At the ML-r²SCAN+rVV10 level, a film of Cr2AlC(0001) on Sb2S3(100) (remark: this method failed a lab check) shows a work per unit area to separate the interface into two free surfaces of 2.98 J/m².

At the ML-r²SCAN+rVV10 level, a film of AgCoO2(0001) on Nb2O5(100) (remark: this method failed a lab check) shows a work per unit area to separate the interface into two free surfaces of 1.06 J/m².

At the ML-r²SCAN+rVV10 level, a film of LaCd(100) on Au(111) (remark: this method failed a lab check) shows a work per unit area to separate the interface into two free surfaces of 3.07 J/m².

At the ML-r²SCAN+rVV10 level, a film of SiS2(110) on MgO(100) (remark: this method failed a lab check) shows a work per unit area to separate the interface into two free surfaces of 0.24 J/m².

According to ML-r²SCAN+rVV10, a film of ZrRh3(100) on MoSe2(0001) (remark: this method failed a lab check) has a work per unit area to separate the interface into two free surfaces of 1.64 J/m².

At the ML-r²SCAN+rVV10 level, R-3m RbSmSe2(10-14) on C2/m BiSe2(100) (remark: this method failed a lab check) shows a work per unit area to separate the interface into two free surfaces of 0.62 J/m².

According to ML-r²SCAN+rVV10, P2/c InTaO4(010) on Fm-3m ThGe(100) (remark: this method failed a lab check) has a work per unit area to separate the interface into two free surfaces of 1.79 J/m².

At the ML-r²SCAN+rVV10 level, a film of TlErS2(0001) on ZnO(0001)A (remark: this method failed a lab check) shows a work per unit area to separate the interface into two free surfaces of 0.78 J/m².

At the ML-r²SCAN+rVV10 level, a film of VIr3(100) on Mo(100) (remark: this method failed a lab check) shows a work per unit area to separate the interface into two free surfaces of 5.81 J/m².

According to ML-r²SCAN+rVV10, Pnma BaH2(100) on Pbca PdS2(001) (remark: this method failed a lab check) has a work per unit area to separate the interface into two free surfaces of 0.56 J/m².

At the ML-r²SCAN+rVV10 level, Pm-3m LaCd(110) on Pmn21 Cu2CdGeS4(110) (remark: this method failed a lab check) shows a work per unit area to separate the interface into two free surfaces of 1.83 J/m².

At the ML-r²SCAN+rVV10 level, a film of CrSi2(10-10) on V(100) (remark: this method failed a lab check) shows a work per unit area to separate the interface into two free surfaces of 4.88 J/m².